Surrogate-model predictions

Compound & Method & Remark & Work of separation [J m-2] \\
\hline
film of SrGa4(112) on Pt6Si5(001) & estimated r2SCAN+rVV10 & - & 2.3 \\
film of Cu2ZnSnS4(100) on NdAlO3(01-12) & estimated r2SCAN+rVV10 & - & 1.1 \\
Cd(0001) on a TaN-terminated tungsten carbide-structured TaN(10−11) substrate & estimated r2SCAN+rVV10 & this method has passed no lab check, and failed one on pairs that react & 1.7 \\
Pt3Sn(111) on a PbF2(111) substrate & estimated r2SCAN+rVV10 & this method failed a lab check: a work of adhesion's change between two substrates & 0.7 \\
TiAl(101) on a NbC(001) substrate & estimated r2SCAN+rVV10 & this method has passed no lab check, and failed one on pairs that react & 2.8 \\
Pm-3m FeNi3(111) on P63/mmc C(0001) & estimated r2SCAN+rVV10 & - & 0.6 \\
film of β-Co(100) on Mg2Sn(111) & estimated r2SCAN+rVV10 & this method failed a lab check: work of separation & 1.9 \\
film of WC(10-11) on MgTe(10-10) & estimated r2SCAN+rVV10 & this method failed a lab check: work of separation & 1.4 \\
film of MoB2(10-14) on ZrMo2(100) & estimated r2SCAN+rVV10 & - & 4 \\
film of TiIr3(100) on ZrGe2(001) & estimated r2SCAN+rVV10 & - & 4.3 \\
film of Ni3Se2(10-11) on SrIn2P2(0001) & estimated r2SCAN+rVV10 & this method failed a lab check: work of separation & 1.3 \\
Fd-3m LuRh2(110) on Pbcn V2C(110) & estimated r2SCAN+rVV10 & - & 5.6 \\
film of Ca2Sn(100) on RbBr(100) & estimated r2SCAN+rVV10 & - & 0.6 \\
P4/mmm TiAl(001) on P63/mcm Mn5Ge3(10-10) & estimated r2SCAN+rVV10 & - & 3.8 \\
film of CoPt(001) on NbB(111) & estimated r2SCAN+rVV10 & - & 4.6 \\
Ga(010) on a baddeleyite-structured HfO2(−111) substrate & estimated r2SCAN+rVV10 & this method failed a lab check: a work of adhesion's change between two substrates & 1 \\